Predictions of a model fitted to DFT (not first-principles results).

When CdTe/Hg0.0625Cd0.9375Te on CdTe(110) is calculated with ML-HSE06 + SOC (remark: this method failed a lab check), the barrier height for holes going from CdTe to Hg0.0625Cd0.9375Te is -0.04 eV.
We ran ML-r2SCAN meta-GGA on In2AsP(110) contacted by palladium monosilicide and found that its interface energy per unit area is 0.63 J m⁻².
We ran ML-r2SCAN meta-GGA on orthorhombic Ti35NbZnAgSn (Aea2) and found that its ρ(300 K) is 185 micro-ohm cm.
When amorphous Al0.93Bi0.07O1.5 is calculated with ML-r2SCAN meta-GGA (remark: a learned potential made the glass), the static relative permittivity ε_r is 9.6.